Machine-learning estimates, not calculations

We ran ML-HSE06 on Ag on Hf's site next to Lu on Hf's site in polar orthorhombic HfO2 and found that its complex binding energy with E_F at mid-gap is -0.34 eV.